Be₂Pb₂Se₃P in C2, No. 5, aluminum substitutional on beryllium / ML-HSE06 (remark: further charges may be stable) / (+1/0) charge transition level above the VBM: 0.9 eV
Y3MnAl7 in Pmn21 / ML-r2SCAN / Drude plasma frequency: 2.3 eV
NaLi₂LaBi₂ in P3̄m1, No. 164, zinc at an interstitial site / an ML model of the study of a defect (r2SCAN+rVV10, against HSE06's band edges) (remark: further charges may be stable) / ΔH_f of the defect at E_F = E_VBM + E_g/2 in its most favorable growth limit: 1.6 eV
a-Ge₇As₁₈S₇₅ (at.%) / ML-r2SCAN (remark: a learned potential made the glass) / static dielectric constant: 6.4